Estimates, from a fitted model

# ML-estimated E_g [eV]; ML-estimated formation enthalpy [eV/atom]; ML-estimated tensile modulus [gigapascals]
Cu2 F2 O3 Sn1: 2.77 -1.62 130
NaNb3(SO6)2: 3.44 -2.24 80
Ce(AgS)3: 1.54 -0.93 47
P21/c Ba2LaTa0.94Nb0.06O6: 4.31 -3.41 130
HgLa2S4: 2.26 -1.85 67
Al2 Ba2 O5: 5.45 -3.34 120
CuGaS1.7Se0.3: 2.25 -0.71 90
LiV0.95Ti0.05CuO4: 2.16 -2.03 120
Ca3 Hf1 N8 Sr7: 1.92 -1.02 90
Cu0.297Ag0.736Rb0.7077Cs0.3033Te1.956: 0.72 -0.59 26
O8 S3 Zn2 (P63mc): 5.16 -1.50 50
K1 Na3 Se12 Ta2 (P21/c): 1.73 -0.82 26
RbBiTe2: 0.58 -0.61 39
TaCu3SO3: 2.30 -1.42 76
Sr1.84Ba0.16CrReO6: 0.15 -2.59 210
Bi3Se2PO11: 3.67 -1.43 68